Rough figures, taken from calculations and perturbed at random.

We consider a complex of a N vacancy and Hf on the Al site in aluminum nitride (AlN), for which the approximate PBE0 transition level above valence band (-1/-2) is 4.88 eV.
For F on O's site next to a vacancy of O in rutile GeO2 (P42/mnm), approximate r2SCAN gives the transition level above valence band (+1/0) as about 2.5 eV.
Note on a complex of N on the O site and Ca on the Al site in corundum (aluminum oxide) (remark: Ca_Al–N_O(+4) can rearrange into a lower defect; Ca_Al–N_O(+4) may not be converged; the host may rearrange around Ca_Al–N_O(+2); the host may rearrange around Ca_Al–N_O(+4)): transition level above valence band (+4/+2) with approximate HSE06 is about 0.5 eV.
As for a complex of Sr on the Hf site and F on the O site in m-hafnia (remark: at or just beyond a band edge in HSE06), the transition level above valence band (-1/-2) with approximate r2SCAN comes out at 5.10 eV.
The approximate PBE0 value of the transition level above valence band (0/-1) for a complex of N on the O site and Ca on the Zr site in baddeleyite (zirconium dioxide) (remark: the host may rearrange around Ca_Zr–N_O(0); Ca_Zr–N_O(-1) has rearranged away from the named sites; the host may rearrange around Ca_Zr–N_O(-1)) is about 2.65 eV.
